Bi5Pb8Sb (#12) was studied in ML-r2SCAN+rVV10, where its estimated Eg equals 0.00 eV.
The (10-1) surface of Na2Ni3O6 (C2/m) was studied in ML-r2SCAN+U+rVV10, where its ionization energy equals 5.15 eV.
SrLaAlVO6 (I-4) was studied in ML-r2SCAN+U, where its estimated Eg equals 0.99 eV.
In0.3125Al0.6875N/In0.0625Al0.9375N on GaN(0001) was studied in ML-HSE06 + spin-orbit coupling (remark: this method failed a lab check), where its valence band step from In0.0625Al0.9375N to In0.3125Al0.6875N equals 0.52 eV.
Within ML-HSE06, Ni3Mn4MgF24 (#29) is found to have an ε_inf of 2.61.
cubic CoSi (100) on a tetragonal Ba2ZnN2 (001) substrate was studied in ML-r2SCAN+rVV10 (remark: this method failed a lab check), where its ideal work of separation equals 1.35 J/m^2.
The (10-110) surface plane of SnPt3K2O6 (#166) was studied in ML-r2SCAN+rVV10, where its ionization energy equals 3.62 eV.
HfCu2SeS2 (#12) was studied in ML-r2SCAN, quasi-harmonic to first order, where its αV/3 at 300 K (r2SCAN) equals 12.9 ppm/°C.
MgK2SiO4 (#2) was studied in ML-r²SCAN, where its average lattice thermal conductivity κL at 300 K without isotope scattering (Boltzmann transport equation, r2SCAN) equals 1.47 W/(m·K).
Within ML-r²SCAN, Mo3Th6ErSr2As12 (#109) is found to have an unscreened plasma frequency of 1.98 eV.
BaK2S2 (#36) was studied in ML-r2SCAN+rVV10, where its estimated Eg equals 2.71 eV.
Cl on F's site in YIrF6 (R-3) was studied in ML-HSE06 (remark: further charges may be stable), where its (1+/0) donor level above the valence band equals 0.53 eV.
Within ML-r²SCAN, ZrRh3 on Si(111), with segregated Sc is found to have an interface energy per unit area of -1.43 J/m^2.
Within ML-r²SCAN, AuCuFeMn (#81) (remark: without LO-TO splitting) is found to have a highest Γ-point phonon frequency of 236 cm⁻¹.
Within ML-r2SCAN+rVV10, C6H14ClNO5 (Cm) is found to have a hole eff. mass of 11.8 m0.
amorphous Sc54Zr46 oxide was studied in ML-r²SCAN (remark: a learned potential made the glass), where its formation energy equals -3.27 eV atom⁻¹.
A neutral B monovacancy (v_B) in Re2FeV3Y2B4 (#65) (under boron-rich conditions) was studied in ML-r²SCAN, where its E_form equals 2.82 eV.
Y8BiAs3Sr4 (#166) was studied in ML-r2SCAN+rVV10, where its estimated Eg equals 0.00 eV.
Within ML-r2SCAN+rVV10 with HSE06 band edges, Mg (0001)/single-layer WS2 (remark: this method failed a lab check) is found to have an n-type SBH of 0.45 eV.
Pd(001) on AlN(10−10) (wurtzite structure) was studied in ML-r2SCAN+rVV10 (remark: this method failed a lab check), where its ideal work of separation equals 2.68 J/m^2.
Within ML-r2SCAN+U and HSE06, BiPbF5 (#15) is found to have a low-frequency dielectric constant of 32.8.
Within ML-r2SCAN+rVV10, SbTe (Fm-3m) is found to have an unscreened plasma frequency of 9.90 eV.
Within ML-r²SCAN, amorphous As oxynitride with 32% N (remark: a learned potential made the glass) is found to have a formation energy of -1.26 eV atom⁻¹.
Within ML-r²SCAN, Ag10La3Ca2Sr3I2 (#65) is found to have a G-modulus of 15.6 GPa.
Within ML-r2SCAN+rVV10, InSmBa3S6 (#167) (remark: without LO-TO splitting) is found to have a highest Γ-point phonon frequency of 307 cm⁻¹.
Cu4PtPdBa2 (#38) was studied in ML-r²SCAN, where its estimated Eg equals 0.00 eV.
Within ML-r²SCAN, the (111) surface plane of Rh3Mo (#139) is found to have a WF of 4.56 eV.
Within ML-r²SCAN, the (110) surface plane of CrNiZnO4 (#74) is found to have a WF of 5.09 eV.
The (010) surface plane of AgSn2Sr (#63) was studied in ML-r²SCAN, where its fluorine adsorption energy calculated with the r²SCAN functional equals -1.78 eV.
ScYb3NaBaCs6Cl18 (#2) was studied in ML-r2SCAN+rVV10, where its formation energy from the elements equals -2.54 eV atom⁻¹.
A single C ↔ Cr site swap in Cr6C (#63) (charge: 0) was studied in ML-r²SCAN, where its antisite pair formation energy (nearby sites) equals 4.57 eV.
The (110) surface plane of GaNiCoHf (#216) was studied in an ML model of the study of adsorption in HSE06 (starting from r2SCAN's structures), where its E_ads of CO (HSE06) equals -2.23 eV.